Estimates for ideal, clean interfaces

We ran ML-estimated r2SCAN+rVV10 on a SiO₂(101) (I4̄2d)/TeO₃(0001) stack and found that its work of separation is 3.17 J/m².
We ran ML-estimated r2SCAN+rVV10 on a SrTiO₃(110)/CaZrO₃(001) stack and found that its work of separation is 2.73 J/m².
We ran ML-estimated r2SCAN+rVV10 on a LaGa₂(0001)/AuZn(100) stack and found that its work of separation is 2.64 J/m².
When a CuCrO₂(11̄02)/AgGaSe₂(101) stack is calculated with ML-estimated r2SCAN+rVV10, the work of separation is 1.03 J/m².
When a ZnSe(100)/Rb₂Se₃(010) stack is calculated with ML-estimated r2SCAN+rVV10, the work of separation is 0.57 J/m².
We ran ML-estimated r2SCAN+rVV10 on B-type pentoxide-structured Nb₂O₅(100) covered by CuZn(110) (remark: this method failed a lab check: a work of adhesion's change between two substrates) and found that its work of separation is 0.88 J/m².
When a Sr₂ZnN₂(110)/Sr₃Ti₂O₇(001) stack is calculated with ML-estimated r2SCAN+rVV10, the work of separation is 0.73 J/m².
We ran ML-estimated r2SCAN+rVV10 on a TaO₂(101)/CuAl₂(101) stack and found that its work of separation is 1.48 J/m².
When a LuPd(111)/PbBr₂(001) stack is calculated with ML-estimated r2SCAN+rVV10 (remark: this method failed a lab check: work of separation), the work of separation is 1.08 J/m².
When N-ended antiperovskite-structured Ti₃AlN(111) covered by Sr(001) is calculated with ML-estimated r2SCAN+rVV10 (remark: this method has passed no lab check, and failed one on pairs that react), the work of separation is 1.75 J/m².
We ran ML-estimated r2SCAN+rVV10 on a DyH₂(110)/Ac(100) stack and found that its work of separation is 1.24 J/m².
When P21/c MoO2(010) on I4/mmm RbAgO(101) is calculated with ML-estimated r2SCAN+rVV10 (remark: this method failed a lab check: work of separation), the work of separation is 0.45 J/m².
We ran ML-estimated r2SCAN+rVV10 on rock salt-structured KCl(001) covered by Al(001) (remark: this method failed a lab check: a work of adhesion's change between two substrates) and found that its work of separation is 0.27 J/m².
We ran ML-estimated r2SCAN+rVV10 on rutile-structured MgF₂(100) covered by Ca(001) (remark: this method failed a lab check: a work of adhesion's change between two substrates) and found that its work of separation is 0.51 J/m².
We ran ML-estimated r2SCAN+rVV10 on a LaRh(010)/TiN(100) stack and found that its work of separation is 1.23 J/m².
We ran ML-estimated r2SCAN+rVV10 on a Sr₂GeSe₄(100)/GaSb(110) stack and found that its work of separation is 0.63 J/m².
When P63/mmc Tc(0001) on P63mc PbI2(0001) is calculated with ML-estimated r2SCAN+rVV10 (remark: this method failed a lab check: work of separation), the work of separation is 0.53 J/m².
When a BaAg₅(0001)/BaSnO₃(110) stack is calculated with ML-estimated r2SCAN+rVV10 (remark: this method failed a lab check: work of separation), the work of separation is 1.5 J/m².
When a Co₂AlSi₂(0001)/Al₆Ge₅(112̄0) stack is calculated with ML-estimated r2SCAN+rVV10 (remark: this method failed a lab check: work of separation), the work of separation is 2.43 J/m².
We ran ML-estimated r2SCAN+rVV10 on Fd-3m ZnFe2O4(110) on Pbam Bi2Al4O9(100) and found that its work of separation is 1.5 J/m².
We ran ML-estimated r2SCAN+rVV10 on a TbN(100)/AlGaAs₂(001) [zincblende (100)] stack and found that its work of separation is 1.17 J/m².
When a Ca₂Pt₃O₈(0001)/SrCN₂(011̄2) stack is calculated with ML-estimated r2SCAN+rVV10, the work of separation is 0.95 J/m².
We ran ML-estimated r2SCAN+rVV10 on Pm-3m CuAu3(110) on R-3m Sr2NBr(10-14) (remark: this method failed a lab check: work of separation) and found that its work of separation is 1.52 J/m².
We ran ML-estimated r2SCAN+rVV10 on I4/mmm Bi2O2Se(103) on Pm-3m TlBr(110) and found that its work of separation is 0.47 J/m².
When Pmmn RuB2(110) on Fm-3m Yb(100) is calculated with ML-estimated r2SCAN+rVV10, the work of separation is 2.85 J/m².
When R-3c LaCuO3(01-12) on Cmmm BiTi8O7(010) is calculated with ML-estimated r2SCAN+rVV10, the work of separation is 4.81 J/m².
When a Nb₃Al₂C(100)/GeAsSe(001) stack is calculated with ML-estimated r2SCAN+rVV10 (remark: this method failed a lab check: work of separation), the work of separation is 1.67 J/m².
When Fm-3m Al(111) on P6/mmm La10Si8O3(10-10) is calculated with ML-estimated r2SCAN+rVV10, the work of separation is 1.78 J/m².
We ran ML-estimated r2SCAN+rVV10 on a rhombohedral BaTiO₃(112̄0)/Bi₂OS₂(001) stack and found that its work of separation is 0.53 J/m².
When a Hf₅Al₃N(0001)/NbAs(103) stack is calculated with ML-estimated r2SCAN+rVV10, the work of separation is 2.79 J/m².
When a Ge(110)/Ga₂Se₃(010) stack is calculated with ML-estimated r2SCAN+rVV10, the work of separation is 1.45 J/m².
When a HfB₂(112̄0)/CdP₂(100) stack is calculated with ML-estimated r2SCAN+rVV10 (remark: this method failed a lab check: work of separation), the work of separation is 1.94 J/m².